{"formula": "Ba4InNbO8", "sg": "Cmmm", "case": "(111)-oriented surface, from the bulk band edges", "xc": "ML-DFT (r2SCAN)", "ionization potential [eV]": 3.99}
{"formula": "Sr2In3Ga3P10", "sg": "P4", "case": "(001)-oriented surface, from the bulk band edges", "xc": "ML-hybrid DFT (HSE06)", "ionization potential [eV]": 4.44}
{"formula": "beryllium selenide (BeSe)", "sg": "P6_3mc", "case": "(11-20)-oriented surface, from the bulk band edges", "xc": "ML-hybrid DFT (HSE06)", "ionization potential [eV]": 6.37}
{"formula": "strontium tin oxide (SrSnO3)", "sg": "Pm-3m", "case": "(110)-oriented surface, from the bulk band edges", "xc": "ML-DFT (r2SCAN)", "ionization potential [eV]": 6.86}
{"formula": "ordered Ba0.4Sr0.6O", "sg": "C2/m", "case": "(10-1)-oriented surface, from the bulk band edges", "xc": "ML-hybrid DFT (HSE06)", "ionization potential [eV]": 4.22}
{"formula": "Cs2WBr2Cl4", "sg": "I4/mmm", "case": "(001)-oriented surface, from the bulk band edges", "xc": "ML-r2SCAN+U+rVV10", "ionization potential [eV]": 5.36}
{"formula": "KBiMo2O8", "sg": "P-3m1", "case": "(10-10)-oriented surface, from the bulk band edges", "xc": "ML-hybrid DFT (HSE06)", "ionization potential [eV]": 8.96}
{"formula": "La2BiRhO6", "sg": "P21/c", "case": "(10-1) surface, from the bulk band edges", "xc": "ML-DFT (r2SCAN)", "ionization potential [eV]": 4.00}
{"formula": "Bi6O5F8", "sg": "P1", "case": "(101)-oriented surface, from the bulk band edges", "xc": "ML-hybrid DFT (HSE06)", "ionization potential [eV]": 6.97}
{"formula": "TlO", "sg": "Imm2", "case": "(010) surface, from the bulk band edges", "xc": "ML-DFT (r2SCAN)", "ionization potential [eV]": 5.29}
{"formula": "Sr3ZrSn2O9", "sg": "P-3m1", "case": "(10-12)-oriented surface, from the bulk band edges", "xc": "ML-hybrid DFT (HSE06)", "ionization potential [eV]": 7.15}
{"formula": "corundum-type dicobalt trioxide", "case": "(01-12)-oriented surface, from the bulk band edges", "xc": "ML-hybrid DFT (HSE06)", "ionization potential [eV]": 7.09}
{"formula": "Ba2NiF6", "sg": "I4/mmm", "case": "(101)-oriented surface, from the bulk band edges", "xc": "ML-hybrid DFT (HSE06)", "ionization potential [eV]": 7.87}
{"formula": "Sr2InWO6", "sg": "P2_1/c", "case": "(010)-oriented surface, from the bulk band edges", "xc": "ML-hybrid DFT (HSE06)", "ionization potential [eV]": 4.43}
{"formula": "NaAuS", "sg": "I4/mmm", "case": "(001)-oriented surface, from the bulk band edges", "xc": "ML-hybrid DFT (HSE06)", "ionization potential [eV]": 5.13}
{"formula": "CuSbF7", "sg": "Imma", "case": "(013)-oriented surface, from the bulk band edges", "xc": "ML-DFT (r2SCAN)", "ionization potential [eV]": 8.90}